{"formula": "indium monoselenide (0001) [P-6m2]/CZTSe (100) junction", "xc": "ML-r2SCAN+rVV10", "remark": "this method failed a lab check", "work of separation [J/m²]": 0.15}
{"formula": "silver (100)/monoclinic bismuth vanadate (010) junction", "xc": "ML-r2SCAN+rVV10", "remark": "this method failed a lab check", "work of separation [J/m²]": 0.78}
{"formula": "tantalum (100)/strontium titanate (100) junction, lattice match 2", "xc": "ML-r2SCAN+rVV10", "remark": "this method failed a lab check", "work of separation [J/m²]": 2.83}
{"formula": "tantalum disulfide (0001)/Ti2Se (100) junction", "xc": "ML-r2SCAN+rVV10", "remark": "this method failed a lab check", "work of separation [J/m²]": 2.41}
{"formula": "I4/mmm In(101) on P63/mmc MoTe2(0001)", "xc": "ML-r2SCAN+rVV10", "remark": "this method failed a lab check", "work of separation [J/m²]": 0.44}
{"formula": "vanadium (100)/trigonal lanthanum oxide (0001) junction, lattice match 3", "xc": "ML-r2SCAN+rVV10", "remark": "this method failed a lab check", "work of separation [J/m²]": 1.89}
{"formula": "Ag2ZnSiS4 (010)/LaOS (201) junction", "xc": "ML-r2SCAN+rVV10", "remark": "this method failed a lab check", "work of separation [J/m²]": 0.76}
{"formula": "SrNbO3 (010)/Pd2B (010) junction", "xc": "ML-r2SCAN+rVV10", "remark": "this method failed a lab check", "work of separation [J/m²]": 2.10}
{"formula": "lithium (110)/BaPdS2 (110) junction", "xc": "ML-r2SCAN+rVV10", "remark": "this method failed a lab check", "work of separation [J/m²]": 1.61}
{"formula": "magnesium telluride (11-20)/tellurium (10-10) junction", "xc": "ML-r2SCAN+rVV10", "remark": "this method failed a lab check", "work of separation [J/m²]": 0.25}
{"formula": "gold (111)/magnesium aluminate (111) junction, lattice match 2", "xc": "ML-r2SCAN+rVV10", "remark": "this method failed a lab check", "work of separation [J/m²]": 1.77}
{"formula": "boron (01-12)/tungsten trioxide (001) junction", "xc": "ML-r2SCAN+rVV10", "remark": "this method failed a lab check", "work of separation [J/m²]": 2.16}